Estimated by a model fitted to DFT

At the surrogate r²SCAN level, Mo migration by the interstitial mechanism in ZrO2 (P21/c) (monoclinic, charge 0) shows a migration barrier of 2.67 eV.